Machine-learning estimates, not calculations

{"compound": "hafnon, HfSiO4", "system": "As_O-Si_Hf complex", "method": "ML-predicted HSE06", "binding energy (positive if they attract) (Fermi level at mid-gap) [eV]": 1.87}